CsHgBiTeSe2 in C2, monoclinic by ML-r2SCAN and r2SCAN+rVV10 → refractive index 2.9
amorphous Si82Li18 oxide by ML-r2SCAN+rVV10 (remark: a learned potential made the glass) → mean coordination of the cations 3.9
AgIn2AsTe2 in I-4m2, tetragonal by ML-HSE06+D3 → density 6.1 g/cm³
YMg2Cu4 in I4/mmm, tetragonal by ML-DFT-r2SCAN → transverse sound speed 2.3 km/s
Ca3PdAg in Cm, monoclinic by ML-DFT-r2SCAN → sunlight absorbed by an opaque piece 34 %
Ga2Co8Cu4Pt in P-3m1, trigonal by ML-DFT-r2SCAN → daylight through a 10 nm film 26 %
V7Te12 in C2/m, monoclinic by ML-r2SCAN+rVV10 → spin polarisation at Fermi level 60 %
Sr6BeAl4SnN10 in P4/mmm, tetragonal by ML-DFT-r2SCAN → vibrational free energy (600 K) -53 meV/atom